ML estimates for possibly hypothetical materials (not calculations)

[ML-r²SCAN+rVV10] DySeI (Pmmn), (013) surface: directionally averaged tensile surface stress = 0.24 N/m
[ML-r2SCAN] Fe7Ni2Al (113) (P4/mmm): directionally averaged tensile surface stress = 1.99 N/m
[ML-r²SCAN+rVV10] Ca2CeP2Se7 (P21/c), (100) surface: directionally averaged tensile surface stress = 0.40 N/m
[ML-r2SCAN] Ce4NO3Cl3 (010) (Cmc2_1): directionally averaged tensile surface stress = 0.44 N/m
[ML-r²SCAN+rVV10] NaCd4As3 (101) (P4/mmm): directionally averaged tensile surface stress = 0.13 N/m
[ML-r2SCAN] RuVO5 (110) (C2/c): directionally averaged tensile surface stress = -0.12 N/m
[ML-r2SCAN] LaSc5Ru4 (104) (P4/mmm): directionally averaged tensile surface stress = 1.40 N/m
[ML-r²SCAN+rVV10] Ga2Se5 (110) (C2/c): directionally averaged tensile surface stress = 0.00 N/m
[ML-r2SCAN] Ca3Zn3Ga2 (Cmcm), (112) surface: directionally averaged tensile surface stress = 0.50 N/m
[ML-r2SCAN] Y10Nb3Ca3 (10-11) (P-62m): directionally averaged tensile surface stress = 0.59 N/m
[ML-r²SCAN+rVV10] C14H16CuN6S2 (010) (Cmc2_1): directionally averaged tensile surface stress = 0.05 N/m
[ML-r2SCAN] Ac2Sc2Ta5O13 (11-20) (P3m1): directionally averaged tensile surface stress = 1.20 N/m
[ML-r2SCAN] AlAu2Si2 (103) (I4/mmm): directionally averaged tensile surface stress = 1.17 N/m
[ML-r2SCAN] MgAg2La (110) (Fm-3m): directionally averaged tensile surface stress = 1.03 N/m
[ML-r²SCAN+U] Cs4B2O5 (C2/c), (11-1) surface: directionally averaged tensile surface stress = 0.27 N/m
[ML-r2SCAN] HfTm3N4 (201) (Cmmm): directionally averaged tensile surface stress = 2.56 N/m